According to ML-HSE06, substitutional antimony (Sb_{Se}) in trigonal Se [P3₁21, trigonal] (remark: further charges may be stable) has a transition level above valence band (+1/0) of 0.27 eV.

At the ML-HSE06 level, an iodine vacancy (V_{I}) in orthorhombic INZr [Pmmn, orthorhombic] (remark: further charges may be stable) shows a transition level above valence band (+1/0) of 1.82 eV.